1. Mg<sub>0.62</sub>Si<sub>0.38</sub>O<sub>0.704</sub>N<sub>0.45</sub> glass: ML-r2SCAN (remark: a learned potential made the glass) predicted E<sub>g</sub> including tail states 2.92 eV
2. Mo3 O12 Y2 in P1: ML-r²SCANh high-frequency dielectric constant 3.41
3. film of hexagonal BaAg<sub>5</sub>(11-21) on cubic C(110), fit 4: ML-r²SCAN+rVV10 (remark: this method failed a lab check) work of separation 2.04 J m⁻²
4. Br6 Cs1 Tl1 U1 in I4mm: ML-r²SCAN+U+rVV10 electron band mass 17.8 m_0